{"formula": "orthorhombic MgIn2O4 (magnesium indate)", "sg": "No. 74", "xc": "ML-DFT-HSE06", "predicted band gap [eV]": 2.96}